Note: every value here is a machine-learned estimate of the named method's result; none was calculated or measured. Some random noise has been added.

In this work, the binding energy E_b (neutral defects, isolated defects minus complex) for a nearest-neighbor Au_Sn–Va_Sn pair in rutile tin(IV) oxide at the surrogate HSE06 hybrid DFT level is 1.38 eV.
When a complex of Zr in an interstitial position and a Hf-for-N substitution in disilicon dinitride oxide (Si2N2O) (Cmc2_1) is treated with surrogate HSE06 hybrid DFT, the binding energy (positive if they attract) (between neutral defects) is 3.9 eV.
Density functional theory with surrogate HSE06 hybrid DFT puts the binding energy (positive if they attract) (between neutral defects) for a defect pair of a H atom occupying an O lattice site and a H interstitial in rutile O2Ti at 1.7 eV.
For the binding energy E_b (> 0 is attractive) for neutral pair from neutral constituents of Ta on Sn's site next to Ta on Sn's site in alpha-SnO (P4/nmm), surrogate HSE06 hybrid DFT yields 0.11 eV.
Using surrogate HSE06 hybrid DFT, we find that the pair binding energy for neutral pair from neutral constituents (energy released on pairing) for Br on Se's site next to interstitial H in zinc-blende ZnSe (F-43m) is 0.91 eV.
Applied to Cd on Ga's site next to interstitial Hf in zinc-blende GaAs (F-43m), surrogate HSE06 hybrid DFT gives the binding energy (positive if they attract) (between neutral defects) as about 2.0 eV.
In the case of the Sc$_\text{i}$-Mn$_\text{i}$ associate in ZnTe (zinc telluride) (F-43m), the binding energy of the complex (neutral defects, positive = bound) from surrogate HSE06 hybrid DFT is 0.97 eV.
Within surrogate HSE06 hybrid DFT, the binding energy for neutral pair from neutral constituents (energy cost of separating the pair) for a complex of a missing O atom and a Pd substitutional on Zr (v_O–Pd_Zr) in zircon (ZrSiO₄) comes to 4.86 eV.
Method: surrogate HSE06 hybrid DFT; property: association energy (energy released on pairing) for neutral pair from neutral constituents; structure: Hf_Al–S_O in θ-Al₂O₃ (No. 12); value: -0.5 eV.
System: the nearest-neighbour pair of a single Pt atom replacing W and a vacancy on the Se sublattice in monolayer WSe$_2$; functional: surrogate HSE06 hybrid DFT; binding energy (neutral pair relative to its separate neutral parts, positive if bound): about 1.14 eV.
Within surrogate HSE06 hybrid DFT, the binding energy Eb (neutral defects, energy cost of separating the pair) for the Cr-Re pair (Cr_i–Re_Si) in sinoite (N2OSi2) comes to about 6.1 eV.
